Machine-learning estimates, not calculations

surrogate r2SCAN+rVV10 run on I4/mcm Ta2Ni(110) on P42/mnm IrO2(100) finished: work of separation = 5.59 J/m²
surrogate r2SCAN+rVV10 run on Y4C5(010) on a MgCl2(0001) substrate (remark: this method failed a lab check: work of separation) finished: work of separation = 0.44 J/m²